# Machine-learning estimates for real and hypothetical materials (not simulated directly)

Ag2AlGeTe4 (I-4)
functional: ML-DD-RSH-CAM with spin-orbit coupling
predicted band gap: 0.64 eV

MnAl11In6N18 (Cmc21)
functional: ML-r²SCAN
electron effective mass: 2.55 electron masses

Ni₅Sn (#65)
functional: ML-r²SCAN
predicted band gap: 0.00 eV

Ga₁₂H₈Br₂O₂S (#15)
functional: ML-HSE06
predicted band gap: 1.89 eV

Al0.1875Ga0.8125As/In0.375Al0.625As0.75Sb0.25 on InP(001)
functional: ML-HSE06+SOC
remark: this method failed a lab check
hole barrier from the first layer into the second: 0.05 eV

amorphous (HfO₂)₀.₇(ZrO₂)₀.₂(SrO)₀.₁
functional: ML-r²SCAN
remark: a learned potential made the glass
static dielectric constant: 19.1

SrBO₃ (#12)
functional: ML-r2SCAN, quasi-harmonic to first order
mean linear thermal expansion at 300 K by r2SCAN: 7.3 10⁻⁶/K

Re (0001) in contact with 4H-structured SiC (112̄0)
functional: ML-r2SCAN+rVV10
remark: this method failed a lab check
work of separation: 3.57 J/m²

Sc2NiPdGa4 (Amm2)
functional: ML-r²SCAN
plasma frequency: 3.98 eV

amorphous Ge₅₀Te₃₅S₁₅ (at.%)
functional: ML-r2SCAN+rVV10
remark: a learned potential made the glass
formation energy: 0.01 eV/atom

SrGe/AlGaN₂ (101̄0) Schottky contact
functional: ML-r²SCAN
interface energy: 1.19 J/m²

Mg₃Sb₂ (0001)/cubic PbTiO₃ (100) heterointerface
functional: ML-r2SCAN+rVV10 with HSE06 band edges
valence offset (film less substrate): 2.77 eV

Hg₂ZnSe₂S(1 0 0) slab (#36)
functional: ML-r2SCAN+rVV10
ionization energy: 5.75 eV

RhBi2 on AlGaN2(000-1)
functional: ML-r2SCAN with HSE06 band edges
remark: this method failed a lab check
electron barrier: 2.86 eV

Zn4Fe3Ni2Rh10 (Ama2), (100) surface
functional: ML-r²SCAN
work function: 4.72 eV

Co₇PdSi₈ (#2), (Co_Pd + Pd_Co) defect complex, charge: 0
functional: ML-r²SCAN
energy to exchange two nearby atoms: -0.09 eV

Sb (R-3m), dilute Si solute
functional: ML-r2SCAN+rVV10
heat of solution from its element: 0.69 eV

Na₂CuGaF₇ (#194)
functional: ML-r2SCAN+U
hole mass: 16.5 m_e

BaSnP₂ (#122)
functional: ML-r2SCAN and r2SCAN+rVV10
electronic permittivity: 9.3

Ag (111)/Ca₃VN₃ (010) Schottky contact
functional: ML-r2SCAN+rVV10 with HSE06 band edges
remark: this method failed a lab check
electron barrier: 1.26 eV

Zr₂Rh/AlGaSb₂ (110) Schottky contact
functional: ML-r²SCAN
interface energy: 0.03 J/m²

Ba₂Fe₂OTe₂F₂ (#139)
functional: ML-HSE06
electronic permittivity: 5.38

TiZrN2 (P4/mmm)
functional: ML-r²SCAN
shear modulus: 173 GPa

AgZn₂GaO₄ (#121), Zn-site Ba (BaZn)
functional: ML-r2SCAN with HSE06 band edges
remark: further charges may be stable
transition level above valence band (+1/0): 0.44 eV

Cr₃Ga/BP (110) Schottky contact
functional: ML-r²SCAN
interface energy: 2.20 J/m²

Li₄CoIrO₆ (#5)
functional: ML-r²SCAN
predicted band gap: 0.17 eV

MgTa4BeO12 (Ccc2)
functional: ML-GGA-PBEsol
bulk modulus: 181 GPa

Hf₅Zr₂MoN₅ (#1)
functional: ML-r²SCAN
plasma frequency: 3.17 eV

MgCuO2 (R-3m), Mg and Cu on each other's sites, charge: 0
functional: ML-r²SCAN
energy to exchange two nearby atoms: 0.54 eV

Y₆Co₃Sb₆IrRh₂ (#62)
functional: ML-r²SCAN
formation energy: -0.93 eV per atom

interface of PbZrO₃ with NaSbO₃ on La₀.₅Y₀.₅AlO₃(001)
functional: an ML model of a dielectric-dependent hybrid+SOC
remark: this method failed a lab check
electron barrier from the first layer into the second: -1.18 eV

ZnS (zinc(II) sulfide) (#186), native Zn interstitial (Znᵢ)
functional: ML-DD-RSH-CAM
remark: further charges may be stable
transition level above valence band (+1/0): 2.99 eV